Estimates for ideal, clean interfaces

With ML-predicted r2SCAN+rVV10, we obtain for a film of Co2MnSn(100) on Ba2Nb5O9(001) a work of separation of 2.89 J/m².
Calculations on a film of TiSb2(110) on rhombohedral MoS2(0001) with ML-predicted r2SCAN+rVV10 (remark: this method failed a lab check: work of separation) yield a work of separation of 0.44 J/m².
Calculations on a film of RbDyS2(10-11) on Cu3PSe4(110) with ML-predicted r2SCAN+rVV10 yield a work of separation of 0.53 J/m².
With ML-predicted r2SCAN+rVV10, we obtain for R-3m KYS2(10-14) on Pnma P2O5(100) a work of separation of 0.3 J/m².
Calculations on a film of TmTl(110) on MgSe(100) with ML-predicted r2SCAN+rVV10 (remark: this method failed a lab check: work of separation) yield a work of separation of 0.96 J/m².
With ML-predicted r2SCAN+rVV10, we obtain for Pnma Ba3GeO(010) on Fm-3m CaO(100) a work of separation of 0.61 J/m².
With ML-predicted r2SCAN+rVV10, we obtain for a film of ZrN(100) on Al(100) a work of separation of 1.75 J/m².
With ML-predicted r2SCAN+rVV10, we obtain for Pm-3m TmMg(110) on Pnma Ca2Si(011) (remark: this method failed a lab check: work of separation) a work of separation of 1.42 J/m².
Calculations on Ccce AuSn4(010) on P4/mmm TiAl(001) with ML-predicted r2SCAN+rVV10 yield a work of separation of 3.57 J/m².
Calculations on a film of MgAu(110) on RuO2(101) with ML-predicted r2SCAN+rVV10 yield a work of separation of 2.18 J/m².
Calculations on Pm-3m ScRh3(111) on Fd-3m Si(110) with ML-predicted r2SCAN+rVV10 (remark: this method failed a lab check: work of separation) yield a work of separation of 3.93 J/m².
With ML-predicted r2SCAN+rVV10, we obtain for a film of SrPd5(10-10) on Cu(100) a work of separation of 3.35 J/m².
Calculations on a film of Ca3SiO(100) on NdPdBi(110) with ML-predicted r2SCAN+rVV10 yield a work of separation of 1.39 J/m².
With ML-predicted r2SCAN+rVV10, we obtain for I4/m Nb21S8(110) on I4/mmm In(101) a work of separation of 2.95 J/m².
Calculations on a film of Nb(100) on Be(10-10) with ML-predicted r2SCAN+rVV10 yield a work of separation of 4.16 J/m².
Calculations on Fm-3m Cu(100) on R-3 CaMgC2O6(10-14) with ML-predicted r2SCAN+rVV10 (remark: this method failed a lab check: work of separation) yield a work of separation of 0.58 J/m².
Calculations on I41/amd WB(001) on R-3m Ti5Al2C3(0001) with ML-predicted r2SCAN+rVV10 yield a work of separation of 5.31 J/m².
With ML-predicted r2SCAN+rVV10, we obtain for a film of Pt(111) on LiCl(100) (remark: this method failed a lab check: work of separation) a work of separation of 0.56 J/m².
With ML-predicted r2SCAN+rVV10, we obtain for a film of Ti(0001) on La2SiO5(100) (remark: this method failed a lab check: a work of adhesion's change between two substrates) a work of separation of 1.79 J/m².
Calculations on a film of NiB(111) on Cr5B3(112) with ML-predicted r2SCAN+rVV10 yield a work of separation of 4.96 J/m².
With ML-predicted r2SCAN+rVV10, we obtain for a film of NbSi2(0001) on HfTe2(0001) a work of separation of 0.95 J/m².
Calculations on a film of HfS2(0001) on CaAgAs(10-10) with ML-predicted r2SCAN+rVV10 yield a work of separation of 0.68 J/m².
With ML-predicted r2SCAN+rVV10, we obtain for P-6m2 MoC(11-20) on P3121 AlAsO4(10-12) (remark: this method failed a lab check: work of separation) a work of separation of 2.72 J/m².
Calculations on a film of Ru(0001) on InP(111)A with ML-predicted r2SCAN+rVV10 (remark: this method failed a lab check: work of separation) yield a work of separation of 3.46 J/m².